All results below come from a machine-learned surrogate that estimates what the named method would give; none is a calculation or measurement. Some random noise has been added.

When a defect pair in germanium with a substitutional Ga atom next to O at an interstitial site is treated with surrogate HSE06, the pair binding strength (energy by which the neutral pair lies below its separate neutral constituents) is 0.5 eV.
The short answer is that the surrogate HSE06 attachment energy (one extra neutral interstitial joining a neutral cluster, positive if bound) for a single Na interstitial trapped by the Te4V cluster in Si (Fd-3m) is about 0.7 eV.
For the nearest-neighbour pair of substitutional S on the Ge site and Br at a site normally held by Ge in germanium, the binding energy (drop in energy from two distant neutral defects to one neutral pair) expected from surrogate HSE06 is 2.6 eV.
The predicted neutral complex binding energy for the nearest-neighbour pair of the Au_Ge substitutional defect and an extra Hf atom between lattice sites in germanium, using surrogate HSE06, is 1.94 eV.
Method: surrogate HSE06; property: attachment energy (one extra neutral interstitial joining a neutral cluster, positive if bound); structure: Si (Fd-3m) containing an extra Li atom between lattice sites attached to the dopant-decorated vacancy Ge3V; value: about 2.0 eV.
